Learned estimates of DFT results for real and hypothetical materials:

With ML-hybrid DFT (HSE06), we obtain for GaGe3C3N (Pm, #6) a predicted band-gap energy of 2.6 eV.
With ML-r2SCAN+rVV10, we obtain for the (211) surface plane of SrSn4Te5 (I4/mmm, #139) a VBM depth below vacuum of 4.3 eV.
Calculations on BiAlBr4 (R3, #146) with ML-hybrid DFT (HSE06) yield a predicted band-gap energy of 2.6 eV.
With ML-DFT (r2SCAN), we obtain for the (10-11) surface plane of Mo6Ta7N14 (R-3, #148) a WF of 4.4 eV.